Machine-learning estimates, not calculations

| compound | method | remark | W_sep [J m⁻²] |
|---|---|---|---|
| Pm-3m ScAl3(100) on I41/amd BaCu2O2(001) | ML-predicted r2SCAN+rVV10 | this method failed a lab check: work of separation | 2.26 |